Surrogate-model predictions

When a β-Co(111)/tetragonal Sn(110) junction is calculated with ML-predicted r²SCAN+rVV10, the work of separation is 2.52 J m⁻².
When a tetragonal Pd4S(001)/face-centered cubic Al(111) junction is calculated with ML-predicted r²SCAN+rVV10, the work of separation is 4.16 J m⁻².
When a body-centered cubic Mo(110)/cubic SrHg(100) junction is calculated with ML-predicted r²SCAN+rVV10, the work of separation is 2.46 J m⁻².
We ran ML-predicted r²SCAN+rVV10 on P63/mmc Ru(0001) on Fd-3m MgCu2(111) and found that its work of separation is 4.14 J m⁻².
When C2/m Nb2Se(100) on C2/m MgV2O6(10-1) is calculated with ML-predicted r²SCAN+rVV10 (remark: this method failed a lab check: work of separation), the work of separation is 2.31 J m⁻².
We ran ML-predicted r²SCAN+rVV10 on a NaCl-type InTe(110)/hexagonal TaB2(10-12) junction and found that its work of separation is 1.98 J m⁻².
When a cubic TaN(100)/tetragonal CuBSe2(110) junction is calculated with ML-predicted r²SCAN+rVV10 (remark: this method failed a lab check: work of separation), the work of separation is 1.11 J m⁻².
When Ir(111) on top of WO2(111) is calculated with ML-predicted r²SCAN+rVV10 (remark: this method has passed no lab check, and failed one on pairs that react), the work of separation is 2.59 J m⁻².
When a tetragonal NbPd3(112)/monoclinic TaSb2(20-1) junction is calculated with ML-predicted r²SCAN+rVV10, the work of separation is 2.55 J m⁻².
When a tetragonal Sm2O2Te(102)/trigonal CaZn2P2(10-11) junction is calculated with ML-predicted r²SCAN+rVV10, the work of separation is 0.86 J m⁻².
We ran ML-predicted r²SCAN+rVV10 on a cubic LuMg(100)/orthorhombic CaZrO3(100) junction (remark: this method failed a lab check: work of separation) and found that its work of separation is 2.03 J m⁻².
When a tetragonal CuAu(110)/cubic RbCl(100) junction is calculated with ML-predicted r²SCAN+rVV10 (remark: this method failed a lab check: work of separation), the work of separation is 0.4 J m⁻².
When a body-centered cubic Nb(110)/tetragonal Hf3Si2(100) junction is calculated with ML-predicted r²SCAN+rVV10, the work of separation is 3.8 J m⁻².
We ran ML-predicted r²SCAN+rVV10 on a cubic Cu3Au(100)/cubic TiRu(111) junction and found that its work of separation is 3.89 J m⁻².
We ran ML-predicted r²SCAN+rVV10 on a fcc Cu(111)/monoclinic Cu6Sn5(110) junction and found that its work of separation is 2.42 J m⁻².
We ran ML-predicted r²SCAN+rVV10 on an orthorhombic ScGe(010)/cubic ScAuSn(110) junction (remark: this method failed a lab check: work of separation) and found that its work of separation is 1.89 J m⁻².
When Cr(110) on Al2SiO5(001) (andalusite structure) is calculated with ML-predicted r²SCAN+rVV10 (remark: this method failed a lab check: a work of adhesion's change between two substrates), the work of separation is 1.56 J m⁻².
When CuZn(110) on top of Al-terminated Nb2AlC(0001) is calculated with ML-predicted r²SCAN+rVV10 (remark: this method has passed no lab check, and failed one on pairs that react), the work of separation is 2.92 J m⁻².
We ran ML-predicted r²SCAN+rVV10 on a tetragonal NbP(001)/bct In(001) junction and found that its work of separation is 3.26 J m⁻².
We ran ML-predicted r²SCAN+rVV10 on an inverse perovskite Ti3InN(111)/Chevrel-phase Mo3Te4(10-11) junction and found that its work of separation is 1.92 J m⁻².
We ran ML-predicted r²SCAN+rVV10 on a tetragonal MoSi2(110)/cubic TmMg(100) junction and found that its work of separation is 3.22 J m⁻².
When I41/a CaMoO4(101) on Pmc21 AlGaN2(110) [wurtzite (10-10)] is calculated with ML-predicted r²SCAN+rVV10, the work of separation is 1.27 J m⁻².
When a tetragonal BiOI(001)/cubic CsBr(100) junction is calculated with ML-predicted r²SCAN+rVV10, the work of separation is 0.15 J m⁻².
When P-4m2 CdZnTe2(112) [zincblende (110)] on C2/m BaBiO3(010) is calculated with ML-predicted r²SCAN+rVV10, the work of separation is 0.95 J m⁻².